Machine-learning estimates, not calculations

{"formula": "WN (10-10)/α-W (110) stack", "xc": "ML-r2SCAN+rVV10", "work of interfacial separation [J/m²]": 3.56}
{"formula": "Zr5Si3 (10-10)/Tc (0001) stack", "xc": "ML-r2SCAN+rVV10", "work of interfacial separation [J/m²]": 4.5}
{"formula": "TbTe (100)/CoPt (001) stack", "xc": "ML-r2SCAN+rVV10", "work of interfacial separation [J/m²]": 2.7}
{"formula": "P42/mnm IrO2(100) on R-3c LaAlO3(01-12)", "xc": "ML-r2SCAN+rVV10", "remark": "this method failed a lab check: work of separation", "work of interfacial separation [J/m²]": 1.45}